Estimates, from a fitted model

For each compound: ML-estimated bandgap [eV]; ML-estimated formation enthalpy [eV/atom]
BaCu0.8Ag1.2Te2 is 1.29 -0.86
CsFe0.21W1.79O6 is 2.51 -2.25
K2NaFeCl6 is 2.20 -1.79
CsScAg2H2S4 is 2.42 -0.87
GeAs0.4P1.6 is 1.33 -0.11
Sr2ZnSeO6 is 3.85 -2.20
LuAl0.7In2.3S6 is 2.16 -1.23
K3As2Br9 is 2.48 -1.12